At the ML-r2SCAN+rVV10 level, Rb2Sn3Tm2S10 in P21/c (at 300 K) shows an isotopically pure lattice thermal conductivity of 0.78 W m⁻¹ K⁻¹.
According to an ML model of a dielectric-dependent hybrid with spin–orbit coupling, the β-In0.25Al0.75GaO3/β-AlGaO3 interface grown on β-Al1.25Ga0.75O3(010) (remark: this method failed a lab check) has a ΔEc (β-AlGaO3 relative to β-Al0.75In0.25GaO3) of 0.69 eV.
According to ML-DFT-r2SCAN, the (001) surface of Nb2VPt in P42/mmc has a surface formation energy of 2.59 J/m2.
At the ML-DFT-r2SCAN level, the (112) surface of Rh2(TeO3)3 in Pnma (from the bulk band edges) shows an ionization potential of 5.44 eV.
According to ML-r2SCAN+rVV10 with HSE06 band edges, ScTaO4(110) (P2/c) on a GeTe(11-20) (R3m) substrate has a ΔEv (ScTaO4 relative to GeTe) of -4.10 eV.
According to ML-r2SCAN+rVV10, the (10-1) surface of La2AcWO6Br3 in P2_1/m has an ionization potential of 6.84 eV.
According to ML-DFT-r2SCAN, AgBa on amorphous HfO2 with 7 O/nm² between them (remark: a learned potential made the glass; this method failed a lab check) has a metal gate effective work function of 3.65 eV.
According to ML-r2SCAN with HSE06's shift, amorphous Bi52La19Ta17Hf12 oxide (remark: a learned potential made the glass; this method failed a lab check) has a predicted optical band gap Eg from the Tauc plot of 3.56 eV.